crystal & space group & theory & optical anisotropy Δn \\
\hline
CaAg$_{2}$F$_{6}$ & P$\bar{1}$, triclinic & ML-HSE06 & 0.33 \\
La4MgSi3O13 & P63 & ML-HSE06, of the electrons alone, at long wavelengths & 0.01 \\
Cs4MnBr6 & R-3c & ML-r2SCAN+U+rVV10 and HSE06 & 0.01 \\
Ra12Al14O33 & I-4 & ML-PBE0, of the electrons alone, at long wavelengths & 0.00 \\
Sr$_{2}$CaAl$_{2}$As$_{4}$ & C2/m, monoclinic & ML-r2SCAN and r2SCAN+rVV10 & 0.19 \\
Tl$_{3}$NbS$_{4}$ & Pnma, orthorhombic & ML-r2SCAN and r2SCAN+rVV10 & 0.06 \\
Cd$_{3}$Al$_{2}$Si$_{3}$O$_{12}$ garnet & - & ML-HSE06, on the structure from r2SCAN+U, of the electrons alone, at long wavelengths & 0.00 \\
RaHfO$_{3}$ & Pm$\bar{3}$m, cubic & ML-r2SCAN, of the electrons alone, at long wavelengths & 0.00 \\